Task: estimate the ML-DFT-r2SCAN result for a neutral Sn-site vacancy in Sr<sub>16</sub>PdSn<sub>7</sub>O<sub>30</sub>(O<sub>2</sub>) (space group Pm, #6) (Sn-rich growth conditions).
Answer: E<sub>form</sub> 8.5 eV